Values estimated by a neural network for known or invented materials

Calculations on a-As30Ge27S43 with ML-r²SCAN+rVV10 (remark: a learned potential made the glass) yield a gravimetric density of 3.58 g/cc.